Surrogate-model predictions

Within surrogate r2SCAN+rVV10, body-centered cubic V(100) on top of hexagonal Y5Ge3(10-10) is found to have a work per unit area to separate the interface into two free surfaces of 2.84 J/m^2.
body-centered cubic V(111) on top of hexagonal YSF(0001) was studied in surrogate r2SCAN+rVV10 (remark: this method failed a lab check: work of separation), where its work per unit area to separate the interface into two free surfaces equals 1.79 J/m^2.
Pm-3m TbHg(111) on P63/mmc MoTe2(0001) was studied in surrogate r2SCAN+rVV10 (remark: this method failed a lab check: work of separation), where its work per unit area to separate the interface into two free surfaces equals 1.28 J/m^2.
tetragonal YSi2(001) on top of tetragonal K2UO4(001) was studied in surrogate r2SCAN+rVV10 (remark: this method failed a lab check: work of separation), where its work per unit area to separate the interface into two free surfaces equals 0.38 J/m^2.
face-centered cubic Pb(111) on top of orthorhombic Ag2SO4(001) was studied in surrogate r2SCAN+rVV10 (remark: this method failed a lab check: work of separation), where its work per unit area to separate the interface into two free surfaces equals 0.76 J/m^2.
monoclinic Hf2Te(100) on top of rhombohedral Bi2Te3(0001) was studied in surrogate r2SCAN+rVV10 (remark: this method failed a lab check: work of separation), where its work per unit area to separate the interface into two free surfaces equals 0.97 J/m^2.
Within surrogate r2SCAN+rVV10, Fd-3m ZrW2(111) on F-43m YPtSb(110) (remark: this method failed a lab check: work of separation) is found to have a work per unit area to separate the interface into two free surfaces of 3.1 J/m^2.
Within surrogate r2SCAN+rVV10, cubic Laves phase LuIr2(100) on top of tetragonal Sr2Nb5O9(001) is found to have a work per unit area to separate the interface into two free surfaces of 2.11 J/m^2.
orthorhombic Cu2SnTe3(010) on top of cubic K2Pt(110) was studied in surrogate r2SCAN+rVV10 (remark: this method failed a lab check: work of separation), where its work per unit area to separate the interface into two free surfaces equals 0.94 J/m^2.
D8m W5Si3(101) on top of face-centered cubic Pb(100) was studied in surrogate r2SCAN+rVV10, where its work per unit area to separate the interface into two free surfaces equals 1.95 J/m^2.
hexagonal YGa2(10-11) on top of monoclinic TaAs2(20-1) was studied in surrogate r2SCAN+rVV10, where its work per unit area to separate the interface into two free surfaces equals 2.11 J/m^2.
B32 LiGa(110) on top of tetragonal La2O2Te(103) was studied in surrogate r2SCAN+rVV10 (remark: this method failed a lab check: work of separation), where its work per unit area to separate the interface into two free surfaces equals 0.73 J/m^2.
Within surrogate r2SCAN+rVV10, Pm-3m SrMg(111) on R-3m B(10-11) (remark: this method failed a lab check: work of separation) is found to have a work per unit area to separate the interface into two free surfaces of 2.82 J/m^2.
Within surrogate r2SCAN+rVV10, tetragonal Zr3Si(100) on top of tetragonal NbAs(001) is found to have a work per unit area to separate the interface into two free surfaces of 3.91 J/m^2.
Within surrogate r2SCAN+rVV10, monoclinic TaTe2(20-1) on top of rhombohedral Bi2Se3(0001) (remark: this method failed a lab check: work of separation) is found to have a work per unit area to separate the interface into two free surfaces of 0.27 J/m^2.
Within surrogate r2SCAN+rVV10, Pnma YFeO3(100) on Pnma GdAlO3(100) is found to have a work per unit area to separate the interface into two free surfaces of 3.66 J/m^2.
cubic LaRu2(100) on top of cubic TaN(100) was studied in surrogate r2SCAN+rVV10, where its work per unit area to separate the interface into two free surfaces equals 2.6 J/m^2.
hexagonal WC(10-10) on top of trigonal MgBr2(0001) was studied in surrogate r2SCAN+rVV10 (remark: this method failed a lab check: work of separation), where its work per unit area to separate the interface into two free surfaces equals 0.31 J/m^2.
tetragonal CoPt(101) on top of cubic Li2Se(111) was studied in surrogate r2SCAN+rVV10 (remark: this method failed a lab check: work of separation), where its work per unit area to separate the interface into two free surfaces equals 0.82 J/m^2.
P63/mmc Na3As(0001) on P63mc CdSe(0001)A was studied in surrogate r2SCAN+rVV10, where its work per unit area to separate the interface into two free surfaces equals 0.76 J/m^2.
Within surrogate r2SCAN+rVV10, hexagonal YSi2(10-10) on top of cubic SrMg(100) is found to have a work per unit area to separate the interface into two free surfaces of 1.79 J/m^2.
R3m MoS2(0001) on P-3m1 CaMg2N2(0001) was studied in surrogate r2SCAN+rVV10, where its work per unit area to separate the interface into two free surfaces equals 0.57 J/m^2.
pyroxene-type BiGaO3(100) on top of hexagonal ZnO(10-10) was studied in surrogate r2SCAN+rVV10, where its work per unit area to separate the interface into two free surfaces equals 1.67 J/m^2.
Within surrogate r2SCAN+rVV10, orthorhombic BaPdS2(110) on top of orthorhombic perovskite BaTiO3(010) is found to have a work per unit area to separate the interface into two free surfaces of 0.67 J/m^2.